Estimated by a model fitted to DFT

Q: What does ML-r²SCAN+rVV10 give for cubic germanium telluride (100) covered by rhombohedral molybdenum disulfide (0001)?
A: The work of separation is 0.33 J/m^2.

Q: What does ML-r²SCAN+rVV10 give for cubic lithium sulfide (111) covered by orthorhombic Ag2BaSnSe4(010)?
A: The work of separation is 0.25 J/m^2.

Q: What does ML-r²SCAN+rVV10 give for Pnma TiB(001) on P63/mmc NbSe2(0001)?
A: The work of separation is 2.29 J/m^2.

Task: estimate the ML-r²SCAN+rVV10 result for cubic potassium chloride (110) covered by cubic ZrW2(110) (remark: this method failed a lab check: work of separation).
Answer: work of separation 0.76 J/m^2

Task: estimate the ML-r²SCAN+rVV10 result for hexagonal magnesium telluride (10-10) covered by tetragonal dysprosium oxytelluride (101).
Answer: work of separation 0.65 J/m^2

Task: estimate the ML-r²SCAN+rVV10 result for cubic lanthanum tristannide (110) covered by cubic YIr2(111).
Answer: work of separation 3.25 J/m^2

Q: What does ML-r²SCAN+rVV10 give for I4/mmm Rb2HgO2(001) on R-3 CaPdF6(11-20)?
A: The work of separation is 0.76 J/m^2.

Task: estimate the ML-r²SCAN+rVV10 result for W(110) on B-ended Ta2B(001) (CuAl2 structure) (remark: this method has passed no lab check, and failed one on pairs that react).
Answer: work of separation 5.98 J/m^2

Task: estimate the ML-r²SCAN+rVV10 result for orthorhombic molybdenum trioxide (100) covered by rhombohedral RbSmO2(10-14).
Answer: work of separation 1.11 J/m^2

Q: What does ML-r²SCAN+rVV10 give for orthorhombic Ba2ZnSb2(010) covered by titanium disilicide (010) (Cmcm) (remark: this method failed a lab check: work of separation)?
A: The work of separation is 1.1 J/m^2.

Q: What does ML-r²SCAN+rVV10 give for R-3m As(0001) on Cmcm ZrSi2(001)?
A: The work of separation is 0.79 J/m^2.

Task: estimate the ML-r²SCAN+rVV10 result for tetragonal zinc indium selenide (100) covered by orthorhombic SrNbO3(101) (remark: this method failed a lab check: work of separation).
Answer: work of separation 1.21 J/m^2

Q: What does ML-r²SCAN+rVV10 give for I4/m Ti4O5(001) on Cmcm LaRh(010)?
A: The work of separation is 1.45 J/m^2.

Task: estimate the ML-r²SCAN+rVV10 result for R-3 Mo3Te4(01-12) on F-43m BeSe(110) (remark: this method failed a lab check: work of separation).
Answer: work of separation 0.33 J/m^2

Q: What does ML-r²SCAN+rVV10 give for monoclinic tantalum diantimonide (001) covered by hexagonal Nb3Se4(10-10)?
A: The work of separation is 1.66 J/m^2.

Task: estimate the ML-r²SCAN+rVV10 result for tetragonal Ba2OTe(001) covered by hexagonal CaAgAs(10-10).
Answer: work of separation 0.69 J/m^2

Task: estimate the ML-r²SCAN+rVV10 result for cubic calcium(100) covered by cubic yttrium dodecaboride (111).
Answer: work of separation 2.95 J/m^2

Task: estimate the ML-r²SCAN+rVV10 result for monoclinic Cu6Sn5(001) covered by cubic nickel(111).
Answer: work of separation 2.91 J/m^2

Task: estimate the ML-r²SCAN+rVV10 result for orthorhombic RuGa2(111) covered by hexagonal Pd2Ge(11-21) (remark: this method failed a lab check: work of separation).
Answer: work of separation 2.62 J/m^2

Task: estimate the ML-r²SCAN+rVV10 result for orthorhombic Rb2Se3(110) covered by trigonal BaMg2P2(0001).
Answer: work of separation 0.38 J/m^2

Task: estimate the ML-r²SCAN+rVV10 result for tetragonal tantalum borate (110) covered by cubic lanthanum monoselenide (100) (remark: this method failed a lab check: work of separation).
Answer: work of separation 1.17 J/m^2

Task: estimate the ML-r²SCAN+rVV10 result for I4/mcm Nb5Ge3(101) on Pnna BiTaO4(010) (remark: this method failed a lab check: work of separation).
Answer: work of separation 2.19 J/m^2

Q: What does ML-r²SCAN+rVV10 give for tetragonal rubidium azide (001) covered by tetragonal dihafnium silicide (001) (remark: this method failed a lab check: work of separation)?
A: The work of separation is 3.45 J/m^2.

Q: What does ML-r²SCAN+rVV10 give for Fd-3m PrPt2(110) on Pnma YScO3(001) (remark: this method failed a lab check: work of separation)?
A: The work of separation is 1.95 J/m^2.